compound, theory, remark, effective metal work function [eV]
"a-Al₂O₃–Ir₃Ta interface, with 2 interfacial O atoms per nm²", ML-DFT-r2SCAN, a learned potential made the glass; this method failed a lab check, 4.86
a-ZrO₂–crystalline Hf₃NbC₄ interface, ML-DFT-r2SCAN, a learned potential made the glass; this method failed a lab check, 4.08
"a-HfO₂–Mn₃Ag interface, with 4.5 interfacial O atoms per nm²", ML-DFT-r2SCAN, a learned potential made the glass; this method failed a lab check, 4.53
Pt3La on amorphous SiO2, ML-DFT-r2SCAN, a learned potential made the glass; this method failed a lab check, 3.74
a-HfSiO₄–Zr₃Cd interface, ML-DFT-r2SCAN, a learned potential made the glass; this method failed a lab check, 3.89
crystalline Zr3HfN4 on amorphous HfO2 with 2 O/nm² between them, ML-DFT-r2SCAN, a learned potential made the glass; this method failed a lab check, 3.78
a-SiO₂–Au₃Ta interface, ML-DFT-r2SCAN, a learned potential made the glass; this method failed a lab check, 4.48
a-Al₂O₃–PtV interface, ML-DFT-r2SCAN, a learned potential made the glass; this method failed a lab check, 4.53
crystalline Al3Ag on amorphous HfO2, ML-DFT-r2SCAN, a learned potential made the glass; this method failed a lab check, 3.47
Pb on amorphous SiO2, ML-DFT-r2SCAN, a learned potential made the glass; this method failed a lab check, 3.89
crystalline CrTaN2 on amorphous HfO2 with 4.5 O/nm² between them, ML-DFT-r2SCAN, a learned potential made the glass; this method failed a lab check, 4.75
a-SiO₂–crystalline MoYN₂ interface, ML-DFT-r2SCAN, a learned potential made the glass; this method failed a lab check, 3.17
a-ZrO₂–TiY interface, ML-DFT-r2SCAN, a learned potential made the glass; this method failed a lab check, 3.58
"a-Al₂O₃–Ir₃Ba interface, with 2 interfacial O atoms per nm²", ML-DFT-r2SCAN, a learned potential made the glass; this method failed a lab check, 3.59
Nb3Hf on amorphous Al2O3, ML-DFT-r2SCAN, a learned potential made the glass; this method failed a lab check, 3.78
"a-HfO₂–crystalline CuSb interface, with 7 interfacial O atoms per nm²", ML-DFT-r2SCAN, a learned potential made the glass; this method failed a lab check, 5.27
a-ZrO₂–Ag₃Ta interface, ML-DFT-r2SCAN, a learned potential made the glass; this method failed a lab check, 3.97
a-ZrO₂–Lu₃Sn interface, ML-DFT-r2SCAN, a learned potential made the glass; this method failed a lab check, 3.56
Ti3In on amorphous HfSiO4, ML-DFT-r2SCAN, a learned potential made the glass; this method failed a lab check, 4.01
"a-HfO₂–crystalline Tc interface, with 4.5 interfacial O atoms per nm²", ML-DFT-r2SCAN, a learned potential made the glass; this method failed a lab check, 4.61
a-HfO₂–MnSb interface, ML-DFT-r2SCAN, a learned potential made the glass; this method failed a lab check, 4.66
a-ZrO₂–crystalline AgCu interface, ML-DFT-r2SCAN, a learned potential made the glass; this method failed a lab check, 4.10
a-Al₂O₃–crystalline IrTa interface, ML-DFT-r2SCAN, a learned potential made the glass; this method failed a lab check, 4.39
a-ZrO₂–Bi₃Ta interface, ML-DFT-r2SCAN, a learned potential made the glass; this method failed a lab check, 4.35
a-ZrO₂–Pb₃Tl interface, ML-DFT-r2SCAN, a learned potential made the glass; this method failed a lab check, 4.05
"a-HfSiO₄–Ru₃Re interface, with 7 interfacial O atoms per nm²", ML-DFT-r2SCAN, a learned potential made the glass; this method failed a lab check, 5.60
a-Al₂O₃–crystalline NbBa interface, ML-DFT-r2SCAN, a learned potential made the glass; this method failed a lab check, 3.15
a-SiO₂–Os₃Co interface, ML-DFT-r2SCAN, a learned potential made the glass; this method failed a lab check, 4.59
a-HfO₂–crystalline IrMo interface, ML-DFT-r2SCAN, a learned potential made the glass; this method failed a lab check, 4.43
"a-ZrO₂–crystalline Ni₃Ir interface, with 7 interfacial O atoms per nm²", ML-DFT-r2SCAN, a learned potential made the glass; this method failed a lab check, 5.66
a-Al₂O₃–crystalline Ir₃Ag interface, ML-DFT-r2SCAN, a learned potential made the glass; this method failed a lab check, 5.10
a-ZrO₂–Co₃Mg interface, ML-DFT-r2SCAN, a learned potential made the glass; this method failed a lab check, 3.70